crystal	space group	method	predicted band gap with spin-orbit coupling [eV]
ordered CdSn0.5Si0.5P2	I-4	ML-HSE06 hybrid DFT	1.9
Li3PtF7	Cm	ML-r2SCAN meta-GGA	2.9